{"formula": "film of Zr(0001) on TiO2-terminated BaTiO3(001)", "xc": "ML-r2SCAN+rVV10 with HSE06 band edges", "barrier height ΦBn [eV]": -0.1}